Predictions of a model fitted to DFT for known or invented materials (not calculations):

At the ML-r2SCAN+rVV10 level, Ba2Sr2AgRh2Au (R3m) shows an interband ε2 (3 eV) of 8.
At the ML-r²SCAN level, the barium nickel niobium oxide Ba<sub>12</sub>NiNb<sub>3</sub>O<sub>28</sub> (P1) shows a magnetisation of 0.02 T.